Estimates from a network trained on simulations for materials that may not exist:

melt-quenched amorphous Ta2O5–TiO2–La2O3 (36.2 mol% Ta2O5, 58.2 mol% TiO2, 5.7 mol% La2O3) / ML-r²SCAN+rVV10 (remark: a learned potential made the glass) / energy of formation from the elements: -3.19 eV atom⁻¹
melt-quenched amorphous SiO2–HfO2–Bi2O3 (54.1 mol% SiO2, 35.4 mol% HfO2, 10.5 mol% Bi2O3) / ML-r²SCAN+rVV10 (remark: a learned potential made the glass) / energy of formation from the elements: -2.94 eV atom⁻¹
amorphous Ge36Si12S52 / ML-r²SCAN+rVV10 (remark: a learned potential made the glass) / energy of formation from the elements: -0.30 eV atom⁻¹
melt-quenched amorphous La2O3–SnO2 (88.7 mol% La2O3, 11.3 mol% SnO2) / ML-r²SCAN+rVV10 (remark: a learned potential made the glass) / energy of formation from the elements: -3.55 eV atom⁻¹
amorphous Co76Zr24 / ML-r2SCAN (remark: a learned potential made the glass) / energy of formation from the elements: -0.05 eV atom⁻¹
melt-quenched amorphous Nb52Cu11H37 (at.%, 1.384 g/cm3) / ML-r²SCAN+rVV10 (remark: a learned potential made the glass) / energy of formation from the elements: 0.00 eV atom⁻¹
melt-quenched amorphous Sn8As62Sb7Te23 (at.%) / ML-r²SCAN+rVV10 (remark: a learned potential made the glass) / energy of formation from the elements: 0.09 eV atom⁻¹
melt-quenched amorphous WO3–HfO2–Y2O3 (47.7 mol% WO3, 38.6 mol% HfO2, 13.6 mol% Y2O3) / ML-r²SCAN+rVV10 (remark: a learned potential made the glass) / energy of formation from the elements: -3.03 eV atom⁻¹
melt-quenched amorphous GeO2–SiO2 (85 mol% GeO2, 15 mol% SiO2) / ML-r²SCAN+rVV10 (remark: a learned potential made the glass) / energy of formation from the elements: -1.90 eV atom⁻¹
melt-quenched amorphous Si0.71Al0.23B0.06O1.05N0.54 / ML-r²SCAN+rVV10 (remark: a learned potential made the glass) / energy of formation from the elements: -2.25 eV atom⁻¹
melt-quenched amorphous SnO2–ZnO–GeO2 (54 mol% SnO2, 29 mol% ZnO, 17 mol% GeO2) / ML-r²SCAN+rVV10 (remark: a learned potential made the glass) / energy of formation from the elements: -1.71 eV atom⁻¹
melt-quenched amorphous Zr0.67Hf0.33O0.8N0.8 / ML-r²SCAN+rVV10 (remark: a learned potential made the glass) / energy of formation from the elements: -2.65 eV atom⁻¹
melt-quenched amorphous Si11C53O5H31 (at.%, 1.690 g/cm3) / ML-r²SCAN+rVV10 (remark: a learned potential made the glass) / energy of formation from the elements: -0.02 eV atom⁻¹
melt-quenched amorphous Sr0.58Al0.42O0.9N0.21 / ML-r²SCAN+rVV10 (remark: a learned potential made the glass) / energy of formation from the elements: -2.77 eV atom⁻¹
melt-quenched amorphous Sn13Se87 (at.%) / ML-r²SCAN+rVV10 (remark: a learned potential made the glass) / energy of formation from the elements: -0.04 eV atom⁻¹
melt-quenched amorphous Ba24Sb28S48 (at.%) / ML-r²SCAN+rVV10 (remark: a learned potential made the glass) / energy of formation from the elements: -0.96 eV atom⁻¹
amorphous Si71B13Al8Sr8 oxynitride with 41% N / ML-r²SCAN+rVV10 (remark: a learned potential made the glass) / energy of formation from the elements: -2.12 eV atom⁻¹
melt-quenched amorphous Nb48H52 (at.%, 1.477 g/cm3) / ML-r²SCAN+rVV10 (remark: a learned potential made the glass) / energy of formation from the elements: -0.15 eV atom⁻¹
melt-quenched amorphous Ni47Co7B23Se23 (at.%) / ML-r2SCAN (remark: a learned potential made the glass) / energy of formation from the elements: -0.14 eV atom⁻¹
melt-quenched amorphous TeO2–Al2O3 (71.8 mol% TeO2, 28.2 mol% Al2O3) / ML-r²SCAN+rVV10 (remark: a learned potential made the glass) / energy of formation from the elements: -1.91 eV atom⁻¹
melt-quenched amorphous In15Ge38Te47 (at.%) / ML-r²SCAN+rVV10 (remark: a learned potential made the glass) / energy of formation from the elements: -0.03 eV atom⁻¹
melt-quenched amorphous Ge37As43Se20 (at.%) / ML-r²SCAN+rVV10 (remark: a learned potential made the glass) / energy of formation from the elements: 0.03 eV atom⁻¹
amorphous Ti74Sn26 oxide / ML-r²SCAN+rVV10 (remark: a learned potential made the glass) / energy of formation from the elements: -2.92 eV atom⁻¹
melt-quenched amorphous Al0.42In0.33Y0.25O0.67N0.55 / ML-r²SCAN+rVV10 (remark: a learned potential made the glass) / energy of formation from the elements: -2.08 eV atom⁻¹
melt-quenched amorphous BiO0.88N0.41 / ML-r²SCAN+rVV10 (remark: a learned potential made the glass) / energy of formation from the elements: -0.86 eV atom⁻¹
amorphous P35Si36Mo29 oxide / ML-r²SCAN+rVV10 (remark: a learned potential made the glass) / energy of formation from the elements: -2.49 eV atom⁻¹
melt-quenched amorphous SiO2–CaO–ZrO2–BaO (66 mol% SiO2, 16 mol% CaO, 13 mol% ZrO2, 5 mol% BaO) / ML-r²SCAN+rVV10 (remark: a learned potential made the glass) / energy of formation from the elements: -3.15 eV atom⁻¹
melt-quenched amorphous Ge36Te21S43 (at.%) / ML-r²SCAN+rVV10 (remark: a learned potential made the glass) / energy of formation from the elements: -0.16 eV atom⁻¹
melt-quenched amorphous Al2O3–SiO2–P2O5 (33.6 mol% Al2O3, 47.3 mol% SiO2, 19.1 mol% P2O5) / ML-r²SCAN+rVV10 (remark: a learned potential made the glass) / energy of formation from the elements: -2.90 eV atom⁻¹
amorphous Se55Ti25Hf20 oxide / ML-r²SCAN+rVV10 (remark: a learned potential made the glass) / energy of formation from the elements: -2.15 eV atom⁻¹
amorphous Y83Ti17 / ML-r2SCAN (remark: a learned potential made the glass) / energy of formation from the elements: 0.18 eV atom⁻¹
melt-quenched amorphous ZrO2–Bi2O3 (85.1 mol% ZrO2, 14.9 mol% Bi2O3) / ML-r²SCAN+rVV10 (remark: a learned potential made the glass) / energy of formation from the elements: -3.13 eV atom⁻¹